Machine-learning estimates, not calculations

{"formula": "cubic Au(110)/orthorhombic SrHfO3(001) interface", "xc": "surrogate r2SCAN+rVV10", "remark": "this method failed a lab check: work of separation", "work of separation W_sep [J m⁻²]": 1.15}
{"formula": "tetragonal PbTiO3(100)/tetragonal ThCl4(101) interface", "xc": "surrogate r2SCAN+rVV10", "work of separation W_sep [J m⁻²]": 0.55}
{"formula": "Im-3m Na(111) on Fm-3m TiN(100)", "xc": "surrogate r2SCAN+rVV10", "work of separation W_sep [J m⁻²]": 0.51}
{"formula": "tetragonal CuAl2(110)/rhombohedral Bi4Se3(0001) interface", "xc": "surrogate r2SCAN+rVV10", "work of separation W_sep [J m⁻²]": 0.71}
{"formula": "cubic PaN(111)/orthorhombic Ru5Si3(010) interface", "xc": "surrogate r2SCAN+rVV10", "work of separation W_sep [J m⁻²]": 4.86}
{"formula": "film of CoAl(110) on RuO2(110)", "xc": "surrogate r2SCAN+rVV10", "remark": "this method has passed no lab check, and failed one on pairs that react", "work of separation W_sep [J m⁻²]": 3.07}
{"formula": "tetragonal Ga2AsP(100) [zincblende (110)]/cubic PbS(100) interface", "xc": "surrogate r2SCAN+rVV10", "work of separation W_sep [J m⁻²]": 0.5}
{"formula": "hexagonal Hf(10-10)/cubic Mo3Ge(100) interface", "xc": "surrogate r2SCAN+rVV10", "work of separation W_sep [J m⁻²]": 5}
{"formula": "hexagonal WN(10-10)/cubic Cu(100) interface", "xc": "surrogate r2SCAN+rVV10", "work of separation W_sep [J m⁻²]": 2.01}
{"formula": "Rh(111) on HfGeO4(112) (scheelite structure)", "xc": "surrogate r2SCAN+rVV10", "remark": "this method failed a lab check: a work of adhesion's change between two substrates", "work of separation W_sep [J m⁻²]": 2}
{"formula": "cubic VIr3(111)/cubic Co2FeAl(111) interface", "xc": "surrogate r2SCAN+rVV10", "work of separation W_sep [J m⁻²]": 4.62}
{"formula": "hexagonal Ti3Se4(10-10)/tetragonal LaOF(100) interface", "xc": "surrogate r2SCAN+rVV10", "remark": "this method failed a lab check: work of separation", "work of separation W_sep [J m⁻²]": 1.17}
{"formula": "trigonal SiO2(10-11)/trigonal BaMg2Bi2(0001) interface", "xc": "surrogate r2SCAN+rVV10", "work of separation W_sep [J m⁻²]": 1.91}
{"formula": "Fd-3m TiW(111) [bcc (111)] on Cmcm TlI(010)", "xc": "surrogate r2SCAN+rVV10", "remark": "this method failed a lab check: work of separation", "work of separation W_sep [J m⁻²]": 1.23}
{"formula": "cubic ZrRu(111)/cubic LaCd(100) interface", "xc": "surrogate r2SCAN+rVV10", "work of separation W_sep [J m⁻²]": 3.65}
{"formula": "orthorhombic MoP2(010)/tetragonal ZnF2(110) interface", "xc": "surrogate r2SCAN+rVV10", "remark": "this method failed a lab check: work of separation", "work of separation W_sep [J m⁻²]": 0.34}